Compound	Symmetry	Theory	Effective mass of holes [m0]
Ga4BaTe7	Pc	ML-r²SCAN+rVV10	0.84
Al3 N5 Ra3	P-1, no. 2	ML-r2SCAN	2.15
Cs1 Na1 Se4 Y2	P-6m2, no. 187	ML-r²SCAN+rVV10	0.98
C24H20CdN10O6	P-1, no. 2	ML-r²SCAN+rVV10	11.8